Estimated by a model fitted to DFT

At the ML-predicted r2SCAN+rVV10 level, Pm-3m Ti3AlN (100) on top of Fm-3m Ac (111) shows a W_sep of 1.99 J m⁻².
At the ML-predicted r2SCAN+rVV10 level, Zr(0001) on NaF(110) (rock salt structure) (remark: this method failed a lab check: a work of adhesion's change between two substrates) shows a W_sep of 1.01 J m⁻².
At the ML-predicted r2SCAN+rVV10 level, I-42d MgSiAs2 (101) on top of P3_121 BaZnO2 (01-12) shows a W_sep of 1.68 J m⁻².
At the ML-predicted r2SCAN+rVV10 level, P6_3/mmc Cd (10-10) on top of P-3m1 Ta2C (01-11) shows a W_sep of 2.44 J m⁻².